Estimates, from a fitted model

# ML-estimated Debye θ [K]
LaYb2FeSi9 (lanthanum ytterbium iron silicide) 408
RbNd(MoS4)2 198
Li0.15TaAg0.15S2 (lithium tantalum silver sulfide) 252
LaCoSb (lanthanum cobalt antimonide) 247
EuLa5In intermetallic 145
Ir4Sn3 intermetallic 264